{"compound": "IrSe", "space_group": "P6₃/mmc, No. 194", "method": "ML-r²SCAN", "formation energy from the elements [eV atom⁻¹]": 0.11}